Wherever a method is named below, the value is a machine-learned estimate of what it would give, not a calculation or measurement. Some random noise has been added.

For a single vanadium atom replacing Cd paired with one Mo atom in an interstitial position at nearest-neighbour distance in CdTe (F-43m) (remark: all defects neutral), the pairwise binding energy at the ML-predicted HSE06 level of theory is 3.0 eV.
Going by ML-predicted HSE06, the defect-defect binding energy for a single Hf adatom as a nearest neighbour of an added S atom on top of the layer in monolayer WSe2 (remark: all defects neutral) should be about 2.8 eV.
With ML-predicted HSE06, the association energy (energy released on pairing, with all species neutral) for La at a site normally held by Si paired with interstitial Cr at nearest-neighbour distance in Si (Fd-3m) is 2.39 eV.
As for the Ni interstitial at the buried interface of Mo-covered Ge(001) (remark: an idealized interface), the solute segregation energy (energy with the dopant at its preferred interface site less that with it in the semiconductor) with ML-predicted r2SCAN comes out at -1.9 eV.
Here the defect binding energy (pair and separate parts all uncharged, positive means bound) for one S atom in an interstitial position with a single O atom replacing Ge as its nearest neighbour in SiGe, ordered as zinc blende (the real alloy is random) is given by ML-predicted HSE06 as 3.1 eV.
Result for In(101) on Al2O3(100) (β-gallia structure) with 1.07 ML of N between them (remark: not checked against measurements), ML-predicted r2SCAN level, relaxed work of separation (impurity left on the energetically preferred surface): 0.13 J/m2.
In this work, the relaxed separation work for the CuPd(110)/delafossite-type PdCoO2(01-12) interface after the addition of Si at a dose of 5.8e14 cm^-2 (remark: this method has passed no lab check, and failed one on pairs that react) at the ML-predicted r2SCAN+rVV10 level is 2.21 J/m².
The interstitial detachment energy (cost of moving the added interstitial far from the cluster, all species neutral) that ML-predicted HSE06 assigns to the ZnV complex in Ge after capturing a single Cr interstitial is 2.8 eV.
The ML-predicted r2SCAN functional places the interfacial dopant segregation energy for substitutional Te on the Si site at an interface site in the ScCo/SiGe(001) stack (remark: an idealized interface) at -3.14 eV.
The ML-predicted HSE06 data give the pairwise binding energy for Bi substituting for Si as a nearest neighbour of the Fe_Ge substitutional defect in SiGe, ordered as zinc blende (the real alloy is random) (remark: all defects neutral) as 1.89 eV.
